Estimated by a model fitted to DFT

We ran surrogate DFT-HSE06 on Br on As's site next to interstitial vanadium (V, which isn't a vacancy) in zinc-blende AlAs [F-43m] and found that its binding energy (positive if they attract) (Br_As(+2) + vanadium_i(+1) → Br_As–vanadium_i(+3)) is -0.52 eV.
We ran ML-estimated HSE06 on Ta on Hf's site next to interstitial Li in HfZrO4 [Pc] (an ordered alloy) and found that its binding energy associated with Ta_Hf(-1) + Li_i(+1) → Ta_Hf–Li_i(0) is 0.48 eV.
When interstitial Mn directly beside an interstitial Fe atom in diamond-cubic Ge [Fd-3m] is calculated with ML-estimated HSE06, the binding energy of the +2 complex is 0.31 eV.
When the nearest-neighbour pair of B occupying one Zn site and interstitial N in crystalline InGaZnO4, with Ga and Zn ordered in rows is calculated with ML-estimated HSE06, the defect-pair binding energy for B_Zn(+1) + N_i(-1) → B_Zn–N_i(0) is 1.59 eV.